Neural-network predictions for known or invented materials (not simulated directly):

Calculations on the (011̄8) facet of yttrium technetium silicide YTc₄Si (R3̄m) with ML-r2SCAN+rVV10 yield an E_vac − EF of 4.14 eV.